Formula	Symmetry	System	Theory	Remark	Result
PdCuAsSe2	Cmc21	-	ML-r2SCAN	-	G-modulus 31 GPa
TaAlO4	C2/m	substitutional Ti impurity at the Ta site (Ti_Ta), under the most favorable growth conditions for the defect	ML-r2SCAN with HSE06 band edges	further charges may be stable	formation energy with the Fermi level at midgap 0.4 eV
Zn4Co16Cu3Ni12Ag	I4/mmm	-	ML-r2SCAN	-	plasma energy 5.2 eV
Sc19Ta6In4N30	Cmcm	-	ML-r2SCAN	-	heat of formation -1.7 eV per atom
SnMoP2O8	C2/m	-	ML-r2SCAN+U	-	hole mass 4 m0
Hf9Si3N16	R-3	-	ML-r2SCAN	-	ε_elec from r2SCAN 7.5
P63/mmc Ti(10-10) on P2/c MgWO4(010)	-	-	ML-r2SCAN+rVV10 with HSE06 band edges	this method failed a lab check	n-type Schottky barrier 0.4 eV
Pd3Cs2(0001) surface	P-3m1	-	ML-PBEsol	-	surface energy 0.1 J/m^2